Learned estimates of DFT results (not first-principles results):

Task: estimate the ML-r²SCAN result for Cs2Li2YGaSe4 (space group C222).
Answer: r2SCAN-calculated ε_inf 5.0

Q: What does ML-r²SCAN give for trigonal NaCaPO₄ (space group P31c)?
A: The r2SCAN-calculated ε_inf is 2.5.

Task: estimate the ML-r²SCAN result for monoclinic Ca₆Sb₂AsP (space group P2₁/c).
Answer: r2SCAN-calculated ε_inf 7.7

Task: estimate the ML-r²SCAN result for Zn7Cd4HgSe4S8 (space group P63mc).
Answer: r2SCAN-calculated ε_inf 6.1

Task: estimate the ML-r²SCAN result for monoclinic Ba₂Si₃O₈ (space group P2₁/c).
Answer: ε_inf 2.7

Q: What does ML-r²SCAN give for monoclinic Sr₄SeS₃ (space group C2/m)?
A: The r2SCAN-calculated ε_inf is 4.4.

Task: estimate the ML-HSE06 result for orthorhombic K₃TcO₄ (space group Pmn2₁).
Answer: ε_inf 2.7

Task: estimate the ML-r²SCAN result for orthorhombic Ba₂SmInTe₅ (space group Cmc2₁).
Answer: ε_inf 7.6

Task: estimate the ML-r²SCAN result for orthorhombic BaY₂Se₄ (space group Pnma).
Answer: r2SCAN-calculated ε_inf 6.1

Q: What does ML-r²SCAN+U+rVV10 and HSE06 give for KCrCl3 (space group C2/c)?
A: The ε_inf is 2.8.

Q: What does ML-r²SCAN give for triclinic Na₁₁RbPu₆O₂₄ (space group P1)?
A: The r2SCAN-calculated ε_inf is 4.3.

Task: estimate the ML-r²SCAN and HSE06 result for Ba2Cu(TaO4)2 (space group P4/nmm).
Answer: ε_inf 4.4

Task: estimate the ML-r²SCAN result for monoclinic Mg₂SbN₃ (space group C2/m).
Answer: r2SCAN-calculated ε_inf 5.8

Q: What does ML-HSE06 give for monoclinic Cs₃Gd₂FeS₆O₂₄ (space group C2/c)?
A: The ε_inf is 2.6.

Q: What does ML-r²SCAN give for monoclinic Ca₂MgMnSe₄ (space group P2/m)?
A: The r2SCAN-calculated ε_inf is 5.9.

Task: estimate the ML-r²SCAN and r²SCAN+rVV10 result for orthorhombic Ag₂MnSnS₄ (space group Pmn2₁).
Answer: ε_inf 6.5

Task: estimate the ML-HSE06 result for triclinic Y₈Al₇VO₂₄ (space group P1̄).
Answer: ε_inf 3.7

Q: What does ML-HSE06 give for orthorhombic SrIn₂Se₄ (space group Cccm)?
A: The ε_inf is 5.9.

Q: What does ML-r²SCAN+U and HSE06 give for rhombohedral CaCrTi(PO₄)₃ (space group R3c)?
A: The ε_inf is 3.1.

Task: estimate the ML-r²SCANh result for rhombohedral HfAu₈U₇S₁₆ (space group R3̄m).
Answer: ε_inf 9

Q: What does ML-r²SCAN+U+rVV10 and HSE06 give for monoclinic KCe₂ThAl₂Cl₁₄ (space group P2₁)?
A: The ε_inf is 2.9.

Q: What does ML-r²SCAN give for tetragonal HgBeSiO₄ (space group I4̄)?
A: The ε_inf is 3.6.

Q: What does ML-r²SCAN and r²SCAN+rVV10 give for rhombohedral BiSbSe₂S (space group R3m)?
A: The ε_inf is 17.

Q: What does ML-r²SCAN give for orthorhombic Ba₂CaDy₂YCu₃Se₉ (space group Cmcm)?
A: The r2SCAN-calculated ε_inf is 7.1.

Q: What does ML-HSE06 give for monoclinic K₅PuO₆ (space group C2/m)?
A: The ε_inf is 3.1.

Q: What does ML-HSE06 give for monoclinic CaVHf₂O₇ (space group C2)?
A: The ε_inf is 4.1.

Task: estimate the ML-HSE06 result for C9H20N2O4 (space group Cmc21).
Answer: ε_inf 2.3

Task: estimate the ML-HSE06 result for orthorhombic LuScO₃ (space group Pnma).
Answer: ε_inf 4.1

Q: What does ML-r²SCAN give for RuSi15C16 (space group P3m1)?
A: The r2SCAN-calculated ε_inf is 7.5.

Q: What does ML-r²SCAN give for triclinic HfIn₈Tc₃I₁₆Br₈ (space group P1)?
A: The r2SCAN-calculated ε_inf is 6.5.

Q: What does ML-HSE06 give for orthorhombic Gd(OH)₂Cl (space group Pnma)?
A: The ε_inf is 3.2.

Task: estimate the ML-r²SCAN result for tetragonal SrBeO₂ (space group P4/nmm).
Answer: r2SCAN-calculated ε_inf 3.3